Estimated by a model fitted to DFT

Cmcm Hf3AlN(001) on Pnnm Pd2B(101); ML-predicted r²SCAN+rVV10; work of separation: 3.66 J/m^2